Machine-learning estimates, not calculations

With estimated r²SCAN+rVV10, we obtain for the Li2AgSb (100)/CaTe (100) interface a separation work of 0.93 J/m².
With estimated r²SCAN+rVV10, we obtain for the FeNi (101)/ZrS3 (001) interface (remark: this method failed a lab check: work of separation) a separation work of 1.98 J/m².
With estimated r²SCAN+rVV10, we obtain for Pb(111) on In2O3(0001) (corundum structure) (remark: this method failed a lab check: a work of adhesion's change between two substrates) an ideal work of separation (W_sep) of 0.96 J/m².
With estimated r²SCAN+rVV10, we obtain for the ScPt3 (111)/MgCu2 (111) interface a separation work of 3.62 J/m².
Calculations on the Ta2Ni (211)/Rb2Se (111) interface with estimated r²SCAN+rVV10 (remark: this method failed a lab check: work of separation) yield a separation work of 0.8 J/m².
Calculations on the In (001)/ThTe (110) interface with estimated r²SCAN+rVV10 yield a separation work of 1.4 J/m².
With estimated r²SCAN+rVV10, we obtain for Pnma PtGe(001) on Pm-3m LaPd3(100) a separation work of 3.1 J/m².
With estimated r²SCAN+rVV10, we obtain for the TiRe (110)/LaMg2 (111) interface a separation work of 2.92 J/m².
With estimated r²SCAN+rVV10, we obtain for Na(110) on TaN-ended TaN(11−21) (ε-TaN structure) (remark: this method has passed no lab check, and failed one on pairs that react) an ideal work of separation (W_sep) of 1.19 J/m².
With estimated r²SCAN+rVV10, we obtain for R-3m PtTe(0001) on P42/mnm IrO2(101) a separation work of 0.87 J/m².
With estimated r²SCAN+rVV10, we obtain for the YIr2 (111)/CsICl2 (01-12) interface (remark: this method failed a lab check: work of separation) a separation work of 2.64 J/m².
Calculations on P42/mnm CrO2(100) on F-43m ZnTe(110) with estimated r²SCAN+rVV10 (remark: this method failed a lab check: work of separation) yield a separation work of 1.05 J/m².
With estimated r²SCAN+rVV10, we obtain for P4/mmm Ba2Nb5O9(001) on Cmcm CaTi2O4(021) a separation work of 2.18 J/m².
Calculations on I4/mcm Ta2Ni(110) on F-43m BAs(110) with estimated r²SCAN+rVV10 (remark: this method failed a lab check: work of separation) yield a separation work of 3.66 J/m².
With estimated r²SCAN+rVV10, we obtain for the HfMo2 (100)/Ir4Si5 (001) interface a separation work of 4.54 J/m².
Calculations on I4/mmm VNi3(001) on I4/mmm OsAl2(001) with estimated r²SCAN+rVV10 (remark: this method failed a lab check: work of separation) yield a separation work of 3.92 J/m².
Calculations on R-3m Pt3Te4(0001) on P4/nmm PaAs2(001) with estimated r²SCAN+rVV10 yield a separation work of 0.66 J/m².
Calculations on the Mo (100)/CoGa3 (001) interface with estimated r²SCAN+rVV10 yield a separation work of 4.35 J/m².
With estimated r²SCAN+rVV10, we obtain for the MgI2 (0001)/PbF2 (111) interface a separation work of 0.29 J/m².
Calculations on Pmmn Cu3Al(001) on Pm-3m VTc(111) with estimated r²SCAN+rVV10 yield a separation work of 3.93 J/m².
Calculations on the Ag (111)/Sc5Ge3 (0001) interface with estimated r²SCAN+rVV10 yield a separation work of 2.22 J/m².
Calculations on the PtTe2 (0001)/CrN (100) interface with estimated r²SCAN+rVV10 (remark: this method failed a lab check: work of separation) yield a separation work of 0.73 J/m².
Calculations on the RbO (011)/Sc2S3 (001) interface with estimated r²SCAN+rVV10 yield a separation work of 0.65 J/m².
With estimated r²SCAN+rVV10, we obtain for the Dy (10-10)/CaTi2O4 (021) interface a separation work of 3.14 J/m².